Estimates, from a fitted model

For each compound: ML-estimated electronic dielectric constant; ML-estimated incompressibility [GPa]; ML-estimated forbidden gap [eV]
K4P6O18 = 2.24 30.4 7.22
Fe0.97Mo0.03H2SO5 = 2.72 43.4 3.44
Ca2KH5 = 3.31 32.1 4.43
BaZr0.9Ti0.1O3 = 4.51 151 4.08
AlLi4F7 = 1.83 61 11.77
HgCaSe2 = 7.7 44.9 1.77
Ag3Zn2Na4Br8Cl3 = 3.01 18.6 3.58
Cs3HgI5 = 3.39 9.6 3.07
Mn3La2Br12 = 3.88 23.8 4.31
Cs2IBr3 = 3.05 9.5 2.91
Mg2As2Co2O9 = 3.09 98 3.52
InSb0.21P0.79 = 10.8 63 0.91
Eu2CClN2 = 4.29 50 2.16
Sr0.03S0.97 = 4.69 10.2 2.60
Pnma TmCoS3 = 10.5 85 0.71
Ge2Sb2O4Se = 7.1 42.4 1.99
SCl4 = 3.73 7.4 3.26
AlNd2Na3P4 = 7.7 50 1.54
Ag3GaCr2Se6 = 10.5 60 0.76
KFe(MoO4)2 = 3.72 31.0 2.23
Zn15Rb3As2P9 = 9.0 46.3 1.28
SrSnN2 = 6.3 130 1.83
NaSmO2 = 3.49 86 5.39
ordered Mg0.8Cd0.2S = 4.04 59 4.01
RhScF6 = 2.55 23.3 3.65
Mn2S7 = 7.2 45.7 1.96
Ta2NiPb3O9 = 5.8 121 2.99
Li0.1Al0.64In0.13Ga0.23N0.9 = 4.64 160 3.78
Al2CuS4 = 6.7 87 1.47
Cu2Zn0.19Cd0.81SnS4 = 7.4 67 1.38
LaTbO3 = 4.22 143 5.25
AlSe0.05Sb0.95 (#216) = 10.0 57 1.60